Surrogate-model predictions

{"formula": "rutile SnO2", "case": "As_O-Cu_i pair", "xc": "ML-estimated HSE06", "remark": "shallow levels aren't counted", "+7/+5 level relative to the VBM [eV]": 0.42}
{"formula": "hexagonal BN", "case": "Cl_N-Mn_i complex", "xc": "ML-estimated HSE06", "fixed-charge binding energy (q = +4) [eV]": -2.94}
{"formula": "bixbyite Y2O3", "case": "As on O's site next to Li on Y's site", "xc": "ML-predicted HSE06", "remark": "shallow levels aren't counted", "transition level above valence band (-1/-2) [eV]": 3.26}
{"formula": "crystalline InGaZnO4, with Ga and Zn ordered in rows", "case": "Fe_In-Zr_Zn complex", "xc": "estimated HSE06", "binding energy (positive if they attract) (Fermi level at the conduction band's bottom) [eV]": 0.82}